Learned estimates of DFT results for possibly hypothetical materials:

[ML-r2SCAN+U] FePd₂H₈ [C2/m, monoclinic]: density = 5.57 g/cm³
[ML-r2SCANh] Ba₂AgGa [P2₁/m, monoclinic]: density = 5.32 g/cm³